{"compound": "GaN with an a-Ba0.6B0.4O1.2 overlayer", "method": "ML-r2SCAN with hybrid band edges", "remark": "a learned potential made the glass; this method failed a lab check", "electron barrier height [eV]": 1.7}
{"compound": "Ti3C2Cl2 contact to ML BiOCl", "method": "ML-r2SCAN+rVV10 with HSE06 band edges", "remark": "this method failed a lab check", "electron Schottky barrier [eV]": 0.0}
{"compound": "hexagonal Ba2LaTi3H3Sr6", "space_group": "P63/mmc", "method": "ML-r2SCAN meta-GGA", "bulk modulus K [GPa]": 20}
{"compound": "ZnO(000-1) contacted by Mo2B", "method": "ML-r2SCAN with HSE06 band edges", "remark": "this method failed a lab check", "electron Schottky barrier [eV]": 0.0}
{"compound": "amorphous Te-Ag (39 at.% Ag, balance Te)", "method": "ML-r2SCAN+rVV10", "remark": "a learned potential made the glass", "density [g/cm³]": 7.2}
{"compound": "Hf3AuAs5", "space_group": "P-62m", "method": "ML-r2SCAN meta-GGA", "Drude plasma frequency [eV]": 3.3}
{"compound": "ZrB2 on Si(001)", "method": "ML-r2SCAN with HSE06 band edges", "remark": "this method failed a lab check", "electron Schottky barrier [eV]": 0.4}
{"compound": "Rb2Ti2VMoS2O8", "space_group": "P-1", "method": "ML-r2SCAN+rVV10", "effective mass of holes [m₀]": 6}
{"compound": "InAs(110) [F-43m]/AlF3(10-14) [R-3c]", "method": "ML-r2SCAN+rVV10 with HSE06 band edges", "valence band offset of InAs with respect to AlF3 [eV]": 6.7}
{"compound": "orthorhombic ZnGa2Ge2O8", "space_group": "Cmce", "system": "(041)-oriented surface", "method": "ML-r2SCAN meta-GGA", "ionization potential (IP) [eV]": 7.5}
{"compound": "hexagonal Pd4Al3Ti", "space_group": "P-6m2", "method": "ML-r2SCAN meta-GGA", "bulk modulus K [GPa]": 160}
{"compound": "amorphous Fe-Si-B (17 at.% Si and 16 at.% B, balance Fe)", "method": "ML-r2SCAN meta-GGA", "remark": "a learned potential made the glass", "density [g/cm³]": 6.8}
{"compound": "rhombohedral Sn3Te2", "space_group": "R-3m", "method": "ML-vdW-DF-cx", "predicted energy band gap [eV]": 0.0}
{"compound": "orthorhombic ordered ZnTe0.5Se0.5", "space_group": "Cmmm", "system": "(001)-oriented surface", "method": "ML-r2SCAN+rVV10", "E_surf [J/m^2]": 0.5}
{"compound": "Si0.40625Ge0.5Sn0.09375/AlAs0.875P0.125 on Al0.6875Ga0.3125As(110)", "method": "ML-HSE06 + spin-orbit coupling", "remark": "this method failed a lab check", "valence band offset of Si0.40625Ge0.5Sn0.09375 with respect to AlAs0.875P0.125 [eV]": 1.1}
{"compound": "rhombohedral Ca7Zn4Cd7Te10S8", "space_group": "R3m", "method": "ML-r2SCAN meta-GGA", "predicted energy band gap [eV]": 1.5}
{"compound": "orthorhombic ScW2N4", "space_group": "Pnnm", "method": "ML-r2SCAN meta-GGA", "bulk resistivity at room temperature [micro-ohm cm]": 74}
{"compound": "InPbVO6", "space_group": "P2/m", "system": "temperature: 300", "method": "ML-r2SCAN meta-GGA", "directionally averaged lattice thermal conductivity κl at 300 K for a monoisotopic composition (Peierls–Boltzmann equation, r2SCAN) [W/m·K]": 4}
{"compound": "orthorhombic HfSi", "space_group": "Pnma", "system": "(001)-oriented surface", "method": "ML-r2SCAN meta-GGA", "E_vac − EF [eV]": 3.7}
{"compound": "Cu(100) [Fm-3m]/MgGeAs2(100) [I-42d] contact", "method": "ML-r2SCAN+rVV10 with HSE06 band edges", "remark": "this method failed a lab check", "electron Schottky barrier [eV]": 0.9}
{"compound": "Li3TaO4(001) [C2/c]/Tl(0001) [P63/mmc] interface", "method": "ML-r2SCAN+rVV10", "remark": "this method failed a lab check", "work of separation W_sep [J/m^2]": 0.5}
{"compound": "cubic ZrSc2Zn2AgAu14", "space_group": "F-43m", "method": "ML-r2SCAN meta-GGA", "ΔEf [eV atom⁻¹]": -0.4}
{"compound": "amorphous AlSiON (32.1 at.% Al, 11.3 at.% Si, 28.3 at.% O and 28.3 at.% N)", "method": "ML-r2SCAN with HSE06's shift", "remark": "a learned potential made the glass; this method failed a lab check", "predicted Tauc gap [eV]": 4.6}
{"compound": "monoclinic BiAsO4", "space_group": "C2/c", "system": "(102)-oriented surface", "method": "ML-r2SCAN meta-GGA", "ionization potential (IP) [eV]": 7.2}